# Estimates from a network trained on simulations for materials that may not exist (not calculations)

At the ML-r²SCAN+rVV10 level, In(101) on Li2CO3(001) (zabuyelite structure) (remark: this method failed a lab check) shows a work of separation W_sep of 0.29 J m-2.

According to ML-r²SCAN+rVV10, CuAu(101) bonded to C49-type TiSi2(111) (remark: this method failed a lab check) has a work of separation W_sep of 2.35 J m-2.